Approximate values: calculated results with some random noise added.

Using approximate hybrid DFT (HSE06), we find that the association energy (neutral pair from neutral constituents, positive means attraction) for a F<sub>O</sub>-F<sub>O</sub> pair in sapphire (Al<sub>2</sub>O<sub>3</sub>) is 2.45 eV.
The approximate r²SCAN+rVV10 data give the work of separation (WoS) for W(110) on a rock salt-structured TaN(110) substrate as 4.7 J/m^2.
Q: What is the approximate hybrid DFT (HSE06) association energy (neutral pair from neutral constituents, positive means attraction) for a F<sub>O</sub>-B<sub>Si</sub> pair in alpha-quartz SiO<sub>2</sub> (P3<sub>2</sub>21, No. 154) (remark: the host may rearrange around F_O(0))? A: 6.84 eV.
Within approximate HSE06 + SOC, the valence band offset (In<sub>0.8125</sub>Ga<sub>0.1875</sub>As relative to In<sub>0.125</sub>Al<sub>0.875</sub>As<sub>0.8125</sub>Sb<sub>0.1875</sub>) for In0.8125Ga0.1875As/In0.125Al0.875As0.8125Sb0.1875 on InP(110) comes to about 0.14 eV.
Applied to migration of the Ni interstitial in YOF (R-3m, No. 166, rhombohedral, charge state 0), approximate hybrid DFT (HSE06) gives the E<sub>m</sub> in the (0 0 1) plane as about 1.03 eV.
For the E<sub>m</sub> in the (0 0 1) plane for migration of the Pd interstitial in MoS<sub>2</sub> (P6<sub>3</sub>/mmc, No. 194, bulk 2H, charge state 0), the approximate hybrid DFT (HSE06) value is 0.5 eV.
The approximate HSE06 + SOC number for the change in electron Schottky barrier height of the Si<sub>0.5</sub>Ge<sub>0.5</sub>/amorphous Ti<sub>0.50</sub>(Si,Ge)0.50 interface (sample 4) with Ga in place of Si at site 1 of layer 3 (neighboring atoms: 3 Ge and 1 Si) is 0.35 eV.
